Surrogate-model predictions

{"compound": "AlN", "space_group": "P63mc", "system": "Mn migration by the interstitial mechanism, wurtzite, charge +3", "method": "ML-HSE06", "migration barrier [eV]": 2.22}
{"compound": "4H-silicon carbide", "system": "vacancy-assisted diffusion of substitutional nickel on carbon sites, neutral charge state", "method": "ML-predicted r²SCAN", "migration barrier [eV]": 4.6}
{"compound": "hexagonal lanthanum oxide", "system": "vacancy-assisted diffusion of substitutional chlorine on oxygen sites, 3+ charge state", "method": "ML-predicted r²SCAN", "migration barrier [eV]": 0.85}
{"compound": "CuAu-I ordered As2GaIn", "space_group": "P-4m2", "system": "Ag_{In}-P_{As}, ordered alloy structure", "method": "ML-HSE06", "binding energy E_b for Ag_{In}²⁻ + P_{As}⁰ ⇌ (Ag_{In}–P_{As})²⁻ (isolated defects minus complex) [eV]": 0}
{"compound": "silicon", "system": "Pd_{Si}-Cr_{i}", "method": "ML-HSE06", "binding energy E_b for E_F at the VBM (isolated defects minus complex) [eV]": 0.45}
{"compound": "cubic yttrium oxide", "system": "F_{i}-Mn_{i}", "method": "ML-predicted HSE06", "remark": "shallow levels aren't counted", "charge-state transition level (2+/+) referenced to the VBM [eV]": 1.94}
{"compound": "gallium arsenide", "system": "Mg_{Ga}-Nb_{Ga}", "method": "surrogate HSE06", "binding energy E_b for E_F at the CBM (isolated defects minus complex) [eV]": 0.05}
{"compound": "cadmium telluride", "system": "Ag_{Cd}-O_{i}", "method": "surrogate HSE06", "binding energy E_b for neutral pair from neutral constituents (isolated defects minus complex) [eV]": 0.27}
{"compound": "beta-gallium oxide", "system": "Si_{Ga}-Si_{Ga}", "method": "ML-HSE06", "binding energy E_b for Si_{Ga}⁺ + Si_{Ga}⁺ ⇌ (Si_{Ga}–Si_{Ga})²⁺ (isolated defects minus complex) [eV]": -0.3}
{"compound": "ordered ferroelectric HZO", "system": "interstitial silicon diffusion, neutral charge state", "method": "ML-r²SCAN", "migration barrier [eV]": 1.29}
{"compound": "α-Al2O3", "space_group": "R-3c", "system": "Sn on Al's site next to a vacancy of O", "method": "surrogate HSE06", "binding energy E_b for Sn_{Al}⁻ + Vac_{O}⁻ ⇌ (Sn_{Al}–Vac_{O})²⁻ (isolated defects minus complex) [eV]": 2.45}
{"compound": "ZnTe", "space_group": "F-43m", "system": "Cu migration by the interstitial mechanism, zinc-blende, charge +2", "method": "ML-estimated r²SCAN", "migration barrier [eV]": 0.34}